Estimates for ideal, clean interfaces

## cubic Mo(110) on top of cubic Sc3InN(110)
estimated r2SCAN+rVV10 results
interface separation energy: 2.66 J m-2

## hexagonal Er(10-10) on top of cubic YPt2(111)
estimated r2SCAN+rVV10 results
interface separation energy: 3.83 J m-2

## cubic Mo(110) on top of cubic LaPb3(110)
estimated r2SCAN+rVV10 results
interface separation energy: 2.36 J m-2

## orthorhombic RuB2(100) on top of trigonal SrZn2P2(0001)
estimated r2SCAN+rVV10 results
remark: this method failed a lab check: work of separation
interface separation energy: 1.72 J m-2

## cubic Rh(100) on top of cubic ZnGa2O4(100)
estimated r2SCAN+rVV10 results
remark: this method failed a lab check: work of separation
interface separation energy: 2.25 J m-2

## Pnma Ni3B(011) on Fm-3m Cu(100)
estimated r2SCAN+rVV10 results
interface separation energy: 3.69 J m-2

## P6222 NbSi2(10-10) on Fddd RuGa2(111)
estimated r2SCAN+rVV10 results
remark: this method failed a lab check: work of separation
interface separation energy: 3 J m-2

## cubic TiN(100) on top of tetragonal PbClF(001)
estimated r2SCAN+rVV10 results
remark: this method failed a lab check: work of separation
interface separation energy: 0.64 J m-2

## P4/nmm HfSiS(001) on R-3 ZnGeO3(0001)
estimated r2SCAN+rVV10 results
remark: this method failed a lab check: work of separation
interface separation energy: 0.51 J m-2

## monoclinic Ni3Sn4(001) on top of cubic Ti3InN(100)
estimated r2SCAN+rVV10 results
interface separation energy: 3.19 J m-2

## cubic PtAl(100) on top of cubic GaAs(100)
estimated r2SCAN+rVV10 results
remark: this method failed a lab check: work of separation
interface separation energy: 1.61 J m-2

## hexagonal TaGe2(0001) on top of rhombohedral ZnGeO3(0001)
estimated r2SCAN+rVV10 results
remark: this method failed a lab check: work of separation
interface separation energy: 1.38 J m-2